{"compound": "Ta₂VPtN", "space_group": "P4/mmm", "method": "ML-r2SCAN meta-GGA", "remark": "without LO-TO splitting", "top zone-centre optical mode [cm^-1]": 608}
{"compound": "Ta₉Nb₄O₁₀", "space_group": "P4/mmm", "system": "(100)-oriented surface", "method": "ML-r2SCAN+rVV10", "vacuum work function [eV]": 3.8}
{"compound": "Au(110)/ZrSe₂ monolayer contact", "method": "ML-r2SCAN+rVV10", "work of adhesion W_adh for rigid separation [J/m2]": 0.8}
{"compound": "ScCr₃", "space_group": "R3̄m", "method": "ML-r2SCAN meta-GGA", "estimated energy gap [eV]": 0.0}
{"compound": "Co2CrV3(PtO4)6", "space_group": "P1", "method": "ML-r2SCAN+U", "hole mass [m₀]": 8}
{"compound": "Er₄Zr₃O₁₂", "space_group": "P1̄", "method": "ML-r2SCAN meta-GGA", "high-frequency relative permittivity": 4.2}
{"compound": "copper(II) selenite (CuSeO₃)", "space_group": "Pnma", "method": "ML-r2SCAN meta-GGA", "remark": "without LO-TO splitting", "top zone-centre optical mode [cm^-1]": 784}
{"compound": "amorphous Ca₀.₈Ge₀.₂O₁.₂ gate dielectric on GaN", "method": "ML-r2SCAN with hybrid band edges", "remark": "a learned potential made the glass; this method failed a lab check", "conduction band offset (CBO, Ca₀.₈Ge₀.₂O₁.₂ minus GaN) [eV]": 1.2}